Machine-learning estimates, not calculations

Compound  Case  Functional  Remark  Result
baddeleyite-type HfO2  K atom occupying a Hf lattice site neighboring a Mg atom occupying a Hf lattice site (K_Hf–Mg_Hf)  ML-estimated hybrid DFT (HSE06)  -  binding energy for Fermi level at the host's own trapped hole's level (positive means attraction) 1.05 eV
4H-SiC  Co atom occupying a Si lattice site neighboring a Te atom occupying a C lattice site (Co_Si–Te_C)  ML-hybrid DFT (HSE06)  shallow levels aren't counted  ε(+/0) − Ev 1.14 eV